Estimates, from a fitted model

For each compound: ML-estimated a-axis length [nm]; ML-estimated melting temperature T_m [K]; ML-estimated bulk modulus [GPa]; ML-estimated modulus of rigidity [GPa]; ML-estimated thermal conductivity k [W/(cm K)]
KBeP (F4̄3m), 0.4107, 1418, 42, 32, 0.12
Ca₄Mn₃Ga₃CO₁₅ (P6₃), 1.015, 1559, 110, 42, 0.022
NiH₄N₂ (I4₁/acd), 0.761, 699, 36, 23, 0.043
Sr₀.₉₉₅₅Pr₀.₀₀₃Ti₀.₅₆Ge₀.₄₄O₃ (I4/mcm), 0.5649, 1987, 170, 100, 0.047
Ca₂LaAsW₂O₁₂ (I4₁/a), 0.5297, 1637, 100, 41, 0.026
AsCr(BIr)2 (P-62m), 0.660, 1567, 220, 90, 0.063
SrY₂ZnS₅ (I4/mcm), 0.841, 1668, 67, 35, 0.013
PrNi₂P₂ (I4/mmm), 0.3923, 1906, 110, 75, 0.19